Calculated results with some random noise added

[approximate HSE06] wurtzite GaN [P63mc], nearest-neighbour pair of one Li atom in an interstitial position and one C atom in place of a host N atom: binding energy (positive if they attract) (between neutral defects) = 3 eV
[approximate HSE06] m-HfO2, Mg on Hf's site next to interstitial Cu: binding energy (positive if they attract) (Mg_Hf(-2) + Cu_i(-1) → Mg_Hf–Cu_i(-3)) = 0.46 eV
[approximate HSE06] α-Al2O3, Ga_Al-V_O pair: pair binding energy at total charge -1 = 2.54 eV
[approximate HSE06] diamond cubic Si [Fd-3m], nearest-neighbour pair of a single Zn atom replacing Si and Sn substituting for Si: binding energy of the neutral pair = 0.67 eV
[approximate HSE06] quartz (SiO2) [P3221], complex of an extra Li atom between lattice sites and Ga substituting for Si at nearest-neighbour separation (remark: Ga_Si–Li_i can rearrange into a lower defect): E_B (neutral) = 6.87 eV
[approximate HSE06] diamond (C), nearest-neighbor pair of interstitial carbon and phosphorus on the carbon site: fixed-charge binding energy (q = +2) = -0.3 eV